ML estimates for known or invented materials

- ScAl3O6(100) surface [P21/c]: ML-r2SCAN+U+rVV10 surface energy 1.35 J/m^2